Read every value below as a machine-learned estimate of what the stated method would give, not as a calculation or measurement. Some random noise has been added.

Entry for Be substituting for Si in the first coordination shell of Sn on the Si sublattice in SiGe: ML-HSE06 pairing energy (isolated neutral defects minus neutral pair, positive if bound) = 0.2 eV.
What does ML-HSE06 give for the interstitial trapping energy of an interstitial Au atom held at the C2V cluster in silicon (remark: all defects neutral)? about 5.2 eV.
Applied to an extra F atom between lattice sites immediately neighbouring an interstitial Li atom in germanium, ML-HSE06 gives the pair stabilization energy (energy saved by combining two neutral defects into a neutral complex) as 1.2 eV.
The short answer is that the ML-r2SCAN segregation energy (minimum dopant energy over interface sites minus its energy within the semiconductor) for a single Mn interstitial at the Ir/SiGe(110) interface (remark: an idealized interface) is -1.8 eV.
Note on Al on the In sublattice paired with the P vacancy at nearest-neighbour distance in zinc-blende InP: pairing energy (isolated neutral defects minus neutral pair, positive if bound) with ML-HSE06 is 0.00 eV.
With exchange and correlation described by ML-HSE06, the binding energy (energy released when two neutral defects form a neutral pair) for interstitial H paired with Ni at an interstitial site at nearest-neighbour distance in Ge is about 0.9 eV.
The short answer is that the ML-r2SCAN segregation energy (best interface site versus semiconductor bulk, negative values favour pile-up) for S on the Si sublattice in the interfacial region of Os/Si(111) (remark: an idealized interface) is about -2.1 eV.
Checked the ML-HSE06 defect-pair binding energy for a single Cr interstitial and Mo at an interstitial site in adjacent positions in the Si2N2O lattice (remark: all defects neutral) and got 3.7 eV.
With exchange and correlation described by ML-HSE06, the association energy (energy released on pairing, with all species neutral) for interstitial Li in the first coordination shell of N on the O sublattice in bixbyite In2O3 is about 2.5 eV.
Using ML-r2SCAN, we find that the impurity-modified work of separation for Mo(110) on pseudobrookite-type Ta3N5(110) with 3.6e14 atoms/cm² of O where the two meet (remark: not checked against measurements) is 1.40 J/m².
System: the In(101)/ZrSi2(001) (C49 structure) boundary decorated with 0.64 ML of S (remark: not checked against measurements); functional: ML-r2SCAN; film-substrate work of separation (including relaxation, with the impurity remaining on the surface where it is more stable): 0.4 J/m2.
